Q: What does ML-r²SCAN give for AgPt2Y3 (Cmmm)?
A: The E_f is -0.97 eV per atom.

Q: What does ML-r²SCAN give for Th6Mg3ReAgTe9 (Cm)?
A: The E_f is -1.05 eV per atom.

Q: What does ML-r2SCAN+rVV10 give for ZnHg2S3 (P1)?
A: The E_f is -0.44 eV per atom.

Q: What does ML-r²SCAN give for Ba2NiGe4IrO12 (P1)?
A: The E_f is -1.90 eV per atom.